Estimated by a model fitted to DFT

{"formula": "monoclinic hafnium oxide", "case": "barium–nitrogen defect pair (Ba_{Hf}–N_{i})", "xc": "estimated DFT-HSE06", "binding energy Eb (neutral pair from neutral constituents, isolated defects minus complex) [eV]": 3.23}